# Properties predicted by machine learning (not calculations)

Compound, Theory, Interface energy [J/m²]
α-Ga2O3 (0001) contacted by Mg2Y, ML-r2SCAN meta-GGA, -6.22